Properties predicted by machine learning for real and hypothetical materials.

When V$_2$Ba$_3$S$_8$ (space group R$\bar{3}$m, #166) is calculated with ML-r2SCAN+rVV10, the characteristic Debye temperature Θ is 255 K.